ML estimates for possibly hypothetical materials:

Within an ML model of a dielectric-dependent hybrid + SOC, the PbTiO₃/PbSnO₃ heterojunction grown on BaTiO₃(001) (remark: this method failed a lab check) is found to have a conduction band step from the first layer to the second layer of 0.20 eV. the β-Al₀.₅In₀.₂₅Ga₁.₂₅O₃/β-(AlₓIn₁₋ₓ)₂O₃ (x = 0.75) heterojunction grown on β-AlGaO₃(001) was studied in an ML model of a dielectric-dependent hybrid + SOC (remark: this method failed a lab check), where its conduction band step from the first layer to the second layer equals 0.59 eV. Within an ML model of a dielectric-dependent hybrid + SOC, β-Ga2O3/β-Al1.25Ga0.75O3 on β-Al1.25Ga0.75O3(−201) (remark: this method failed a lab check) is found to have a conduction band step from the first layer to the second layer of 1.13 eV. Within an ML model of a dielectric-dependent hybrid + SOC, β-AlGaO3/β-Al1.5In0.5O3 on β-Al1.5Ga0.5O3(001) (remark: this method failed a lab check) is found to have a conduction band step from the first layer to the second layer of -0.28 eV. the KTaₓNb₁₋ₓO₃ (x = 0.75)/KₓNa₁₋ₓTaO₃ (x = 0.5) heterojunction grown on K₀.₅Ag₀.₅NbO₃(001) was studied in an ML model of a dielectric-dependent hybrid + SOC (remark: this method failed a lab check), where its conduction band step from the first layer to the second layer equals 0.38 eV. Within an ML model of a dielectric-dependent hybrid + SOC, the LaGaO₃/K₀.₅Ag₀.₅Nb₀.₅Sb₀.₅O₃ heterojunction grown on LaScO₃(001) (remark: this method failed a lab check) is found to have a conduction band step from the first layer to the second layer of -1.25 eV. the BaSnₓGe₁₋ₓO₃ (x = 0.5)/BiAlO₃ heterojunction grown on GdScO₃(001) was studied in an ML model of a dielectric-dependent hybrid + SOC (remark: this method failed a lab check), where its conduction band step from the first layer to the second layer equals 1.42 eV. Within an ML model of a dielectric-dependent hybrid + SOC, the β-AlₓSc₁₋ₓGaO₃ (x = 0.75)/β-(AlₓGa₁₋ₓ)₂O₃ (x = 0.375) heterojunction grown on β-AlIn₀.₂₅Ga₀.₇₅O₃(010) (remark: this method failed a lab check) is found to have a conduction band step from the first layer to the second layer of -0.24 eV. CaZrO3/LaAlO3 on SrGeO3(001) was studied in an ML model of a dielectric-dependent hybrid + SOC (remark: this method failed a lab check), where its conduction band step from the first layer to the second layer equals -0.26 eV. Within an ML model of a dielectric-dependent hybrid + SOC, Sr0.5Pb0.5Sn0.75Ti0.25O3/LaAl0.5Sc0.5O3 on CaZrO3(001) (remark: this method failed a lab check) is found to have a conduction band step from the first layer to the second layer of 1.73 eV. Within an ML model of a dielectric-dependent hybrid + SOC, the β-(InₓGa₁₋ₓ)₂O₃ (x = 0.125)/β-(AlₓGa₁₋ₓ)₂O₃ (x = 0.625) heterojunction grown on β-Al₁.₂₅In₀.₅Ga₀.₂₅O₃(010) (remark: this method failed a lab check) is found to have a conduction band step from the first layer to the second layer of 1.49 eV. CaSnO3/K0.5Na0.5TaO3 on CaZrO3(001) was studied in an ML model of a dielectric-dependent hybrid + SOC (remark: this method failed a lab check), where its conduction band step from the first layer to the second layer equals -0.27 eV. Within an ML model of a dielectric-dependent hybrid + SOC, the β-AlₓIn₁₋ₓGaO₃ (x = 0.75)/β-In₂O₃ heterojunction grown on β-Al₀.₅Ga₁.₅O₃(2̄01) (remark: this method failed a lab check) is found to have a conduction band step from the first layer to the second layer of -1.54 eV. Within an ML model of a dielectric-dependent hybrid + SOC, the BaₓPb₁₋ₓZrO₃ (x = 0.5)/KₓAg₁₋ₓNbO₃ (x = 0.5) heterojunction grown on La₀.₅Bi₀.₅LuO₃(001) (remark: this method failed a lab check) is found to have a conduction band step from the first layer to the second layer of -1.88 eV. the β-Al₁.₂₅In₀.₂₅Ga₀.₅O₃/β-AlInₓGa₁₋ₓO₃ (x = 0.25) heterojunction grown on β-Al₁.₂₅Ga₀.₇₅O₃(001) was studied in an ML model of a dielectric-dependent hybrid + SOC (remark: this method failed a lab check), where its conduction band step from the first layer to the second layer equals -0.13 eV. Within an ML model of a dielectric-dependent hybrid + SOC, the SrZrₓHf₁₋ₓO₃ (x = 0.25)/Sr₀.₅Pb₀.₅Zr₀.₂₅Sn₀.₇₅O₃ heterojunction grown on KNbO₃(001) (remark: this method failed a lab check) is found to have a conduction band step from the first layer to the second layer of -1.02 eV. Within an ML model of a dielectric-dependent hybrid + SOC, the β-(InₓGa₁₋ₓ)₂O₃ (x = 0.125)/β-Al₀.₂₅In₀.₂₅Ga₁.₅O₃ heterojunction grown on β-AlGaO₃(010) (remark: this method failed a lab check) is found to have a conduction band step from the first layer to the second layer of 0.24 eV. KTa0.5Nb0.5O3/Ba0.5Ca0.5Sn0.75Ti0.25O3 on KNbO3(001) was studied in an ML model of a dielectric-dependent hybrid + SOC (remark: this method failed a lab check), where its conduction band step from the first layer to the second layer equals 1.43 eV. Within an ML model of a dielectric-dependent hybrid + SOC, β-Al0.75In0.5Ga0.75O3/β-Al0.25In0.25Ga1.5O3 on β-AlIn0.5Ga0.5O3(−201) (remark: this method failed a lab check) is found to have a conduction band step from the first layer to the second layer of -0.16 eV. the PbZrₓTi₁₋ₓO₃ (x = 0.25)/KTaₓSb₁₋ₓO₃ (x = 0.25) heterojunction grown on Sr₀.₅Ca₀.₅ZrO₃(001) was studied in an ML model of a dielectric-dependent hybrid + SOC (remark: this method failed a lab check), where its conduction band step from the first layer to the second layer equals -1.08 eV. the β-Al₀.₅In₀.₂₅Ga₁.₂₅O₃/β-(InₓGa₁₋ₓ)₂O₃ (x = 0.25) heterojunction grown on β-Al₀.₇₅In₀.₅Ga₀.₇₅O₃(010) was studied in an ML model of a dielectric-dependent hybrid + SOC (remark: this method failed a lab check), where its conduction band step from the first layer to the second layer equals -0.64 eV. Within an ML model of a dielectric-dependent hybrid + SOC, Ca0.5Pb0.5Zr0.5Hf0.5O3/LaScO3 on NdGaO3(001) (remark: this method failed a lab check) is found to have a conduction band step from the first layer to the second layer of 0.75 eV. Within an ML model of a dielectric-dependent hybrid + SOC, LaScO3/SrSnO3 on PrScO3(001) (remark: this method failed a lab check) is found to have a conduction band step from the first layer to the second layer of -2.55 eV. the β-AlInₓGa₁₋ₓO₃ (x = 0.25)/β-Ga₂O₃ heterojunction grown on β-Al₀.₅In₀.₂₅Ga₁.₂₅O₃(2̄01) was studied in an ML model of a dielectric-dependent hybrid + SOC (remark: this method failed a lab check), where its conduction band step from the first layer to the second layer equals -0.65 eV.